# Surrogate-model predictions for materials that may not exist

ML-r2SCAN+rVV10 predicts that CuTa6S8 in P-3 has a bulk elastic modulus of 125 GPa.
ML-r2SCAN gives tetragonal YCoMgGe2 in I-4m2, no. 119 a bulk elastic modulus of 90 GPa.
ML-r2SCAN predicts that monoclinic Be2GeO4 in Pc, no. 7 has a bulk elastic modulus of 139 GPa.
ML-r2SCAN+U gives rhombohedral ordered Mg0.125Zn0.875SnB2O6 in R-3, no. 148 a bulk elastic modulus of 174 GPa.
ML-r2SCAN+U predicts that rhombohedral SmFeS5O15 in R-3m, no. 166 has a bulk elastic modulus of 37.3 GPa.
ML-r2SCAN+rVV10 gives triclinic Zr3Sc7Te2Pd6Rh2 in P-1, no. 2 a bulk elastic modulus of 112 GPa.
ML-PBEsol gives trigonal TiCo3Al2 in P-3m1, no. 164 a bulk elastic modulus of 198 GPa.
ML-r2SCAN+D4 gives triclinic KIrHCl6 in P1, no. 1 a bulk elastic modulus of 13.4 GPa.